ML estimates for possibly hypothetical materials (not simulated directly)

| Compound | Symmetry | System | Theory | Result |
|---|---|---|---|---|
| cubic lithium aluminum sulfide (LiAl₅S₈) | F4̄3m | temperature: 300 | ML-DFT-r2SCAN | average LTC at 300 K excluding isotope scattering, from r2SCAN Boltzmann transport calculations 9.8 W/(m·K) |
| Yb3BeAl3SO13 | P-42m | at 300 K | ML-DFT-r2SCAN | isotope-pure lattice thermal conductivity (LTC) 5.1 W/(m·K) |
| hexagonal aluminum iridium oxide (AlIrO₃) | P6₃/mmc | temperature: 300 | ML-DFT-r2SCAN | average LTC at 300 K excluding isotope scattering, from r2SCAN Boltzmann transport calculations 108 W/(m·K) |
| monoclinic K₂CuSi₄O₁₀ | P2₁/m | 300 K | ML-DFT-r2SCAN | isotope-pure lattice thermal conductivity (LTC) 1.38 W/(m·K) |